Surrogate-model predictions

[ML-estimated r2SCAN+rVV10] Ti(0001) on top of MoC(10−10) (remark: this method has passed no lab check, and failed one on pairs that react): work of separation = 6.37 J/m²
[ML-estimated r2SCAN+rVV10] Mg(0001) on top of Y2Si2O7(111) (remark: this method failed a lab check: a work of adhesion's change between two substrates): work of separation = 0.68 J/m²
[ML-estimated r2SCAN+rVV10] cubic Fe(110) on a cubic YIr2(110) substrate: work of separation = 3.96 J/m²
[ML-estimated r2SCAN+rVV10] hexagonal close-packed Os(0001) on a L12 Ni3Si(111) substrate: work of separation = 5.07 J/m²